Crystal	Space group	Theory	G-modulus [GPa]
monoclinic NaGdMg₂(BF₄)₈	C2/m	ML-r²SCAN+rVV10	15.8